{"formula": "Rb2NpF7", "sg": "C2/c", "xc": "ML-DFT-r2SCAN", "phonon free energy F_ph(200 K) [meV atom⁻¹]": 17.6}
{"formula": "Cu2In2Se3S", "sg": "C2", "xc": "ML-DFT-r2SCAN", "phonon free energy F_ph(200 K) [meV atom⁻¹]": -2.3}
{"formula": "Mn4Fe5", "sg": "C2/m", "xc": "ML-DFT-r2SCAN", "phonon free energy F_ph(200 K) [meV atom⁻¹]": 18.5}
{"formula": "Li2ZnGeO4", "sg": "P-6", "xc": "ML-DFT-r2SCAN", "phonon free energy F_ph(200 K) [meV atom⁻¹]": 66.3}
{"formula": "ordered CdTe0.25Se0.75", "sg": "R3m", "xc": "ML-r2SCAN+rVV10", "phonon free energy F_ph(200 K) [meV atom⁻¹]": -17.8}
{"formula": "GdBiO2Se", "sg": "P21/m", "xc": "ML-DFT-r2SCAN", "phonon free energy F_ph(200 K) [meV atom⁻¹]": 17.7}
{"formula": "Zr2WO7", "sg": "P1", "xc": "ML-DFT-r2SCAN", "phonon free energy F_ph(200 K) [meV atom⁻¹]": 60.4}
{"formula": "Ag6Zn7", "sg": "I4/mmm", "xc": "ML-DFT-r2SCAN", "phonon free energy F_ph(200 K) [meV atom⁻¹]": -12.9}
{"formula": "Sr3Cr2MoO9", "sg": "P63/mmc", "xc": "ML-r2SCAN+U", "phonon free energy F_ph(200 K) [meV atom⁻¹]": 52.4}
{"formula": "SrCu7O12", "sg": "Im-3", "xc": "ML-r2SCAN+U", "phonon free energy F_ph(200 K) [meV atom⁻¹]": 56.2}
{"formula": "Sc6TeO12", "sg": "R-3", "xc": "ML-DFT-r2SCAN", "phonon free energy F_ph(200 K) [meV atom⁻¹]": 64.7}
{"formula": "La8MgMnV2", "sg": "Cm", "xc": "ML-r2SCAN+U", "phonon free energy F_ph(200 K) [meV atom⁻¹]": -24.3}